Predictions of a model fitted to DFT for possibly hypothetical materials.

* As2Te2S (#62): ML-HSE06 hybrid DFT estimated bandgap energy 0.64 eV
* KDyS2 (#166), Zr replacing Dy (ZrDy): ML-HSE06 hybrid DFT (remark: further charges may be stable; 4f levels left out) transition level ε(0/+1) measured from the VBM 2.58 eV
* Mg3Cd4S7 (#173): ML-r2SCAN meta-GGA clamped-ion permittivity ε∞ computed with the r2SCAN functional 4.62
* RbGa2B2N5 (C2): ML-r2SCAN meta-GGA B0 89 GPa
* YRh (#221), (111)-oriented surface: ML-r2SCAN meta-GGA E_vac − EF 3.29 eV
* gallium arsenide (100)/neodymium disulfide (100) heterointerface: ML-r2SCAN+rVV10 with HSE06 band edges (remark: 4f levels left out) ΔEv (film relative to the substrate) 1.14 eV
* C17H11Cl3N2O3 (#2): ML-HSE06 hybrid DFT estimated bandgap energy 3.23 eV
* ruthenium(11-20)–single-layer indium monoselenide interface: ML-r2SCAN+rVV10 unrelaxed W_sep 4.27 J m⁻²
* ZrNbSr6 (#123), (113)-oriented surface: ML-r2SCAN meta-GGA surface energy γ 0.51 J m⁻²
* a-SiBON (26.2 at.% Si, 9.2 at.% B, 61.4 at.% O and 3.2 at.% N): ML-r2SCAN meta-GGA (remark: a learned potential made the glass) static dielectric constant ε0 3.80
* Sr3PbO4 (Fmm2), Pb migration by the interstitial mechanism, charge: 3, path: the easiest: ML-r2SCAN on a learned potential's paths Em 0.27 eV
* zinc(0001)–single-layer tin monoxide interface: ML-r2SCAN+rVV10 with HSE06 band edges (remark: this method failed a lab check) Schottky barrier height for electrons 1.63 eV
* interface between a-Si0.8Ge0.2O2 and germanium: ML-r2SCAN with hybrid band edges (remark: a learned potential made the glass; this method failed a lab check) conduction band offset (barrier for electrons) 3.62 eV
* RbZr2Cl6 (#14): ML-r2SCAN+rVV10 estimated bandgap energy 0.40 eV
* Ti18C2N13 (#71): ML-r2SCAN meta-GGA estimated bandgap energy 0.00 eV
* Rb2K3NaCl6 (#12): ML-r2SCAN+rVV10 average electron effective mass 0.44 m₀
* MnRh2Te4 (#227): ML-DD-r2SCANH estimated bandgap energy 0.74 eV
* C8H9N3S (#4): ML-r2SCAN+rVV10 formation enthalpy 0.00 eV per atom
* Mg2Zr (#139): ML-r2SCAN meta-GGA shear modulus G 33.2 GPa
* Co2(OH)3Br (C2/m): ML-r2SCAN+U (remark: without LO-TO splitting) ω_max(Γ) 3775 1/cm
* WRhPt (#44), (011)-oriented surface: ML-r2SCAN meta-GGA surface energy γ 2.78 J m⁻²
* Li2ZrO3 (#36): ML-PBE0 low-frequency dielectric constant 10.8
* gallium phosphide–AlAs0.5625P0.4375 heterointerface, (001) orientation, at the in-plane lattice constant of GaAs: ML-HSE06+SOC (remark: this method failed a lab check) ΔEv (first layer relative to the second layer) 0.44 eV
* ScTiMn2Ir2 (#62): an ML model of the bands' velocities (r2SCAN, with PBEsol's spin-orbit correction) ħω_p (r²SCAN) 1.97 eV
* amorphous silicon scandium yttrium titanium oxide (Sc/(Si+Sc+Y+Ti) = 0.19, Y/(Si+Sc+Y+Ti) = 0.08, Ti/(Si+Sc+Y+Ti) = 0.05): ML-r2SCAN meta-GGA (remark: a learned potential made the glass) formation energy -3.12 eV per atom
* C18H13NO4 (#2), (001)-oriented surface, from the bulk band edges: ML-HSE06 hybrid DFT ionisation energy 5.83 eV
* Ba6CaRu2Au3O6 (I-4): ML-r2SCAN meta-GGA B0 69 GPa
* monolayer GeSe on Cu(100): ML-r2SCAN+rVV10 unrelaxed W_sep 1.34 J m⁻²
* ruthenium(0001)–single-layer tungsten disulfide interface: ML-r2SCAN+rVV10 with HSE06 band edges (remark: this method failed a lab check) Schottky barrier height for electrons 0.78 eV
* In2WN4 (#137): ML-r2SCAN meta-GGA B0 143 GPa
* silicon(100) with an AuSn overlayer, with Pt segregated at the interface: ML-r2SCAN with HSE06 band edges (remark: this method failed a lab check) Schottky barrier height for electrons 0.64 eV
* Al3Sc(111) on N-ended Ta2N(0001) (ε-Fe2N structure): ML-r2SCAN+rVV10 (remark: this method failed a lab check) ideal work of separation (W_sep) 2.60 J m⁻²